# Learned estimates of DFT results for possibly hypothetical materials (not first-principles results)

Calculations on Ca(N$_{3}$)$_{2}$ (calcium azide) (P2$_{1}$/m, monoclinic) with ML-r2SCAN yield an ionic dielectric constant of 3.79.

With ML-r2SCAN+rVV10 with HSE06 band edges, we obtain for Fm-3m Pd(111) on Pnma ScAlO3(100) (remark: this method failed a lab check) a φ$_{Bp}$ of 3.54 eV.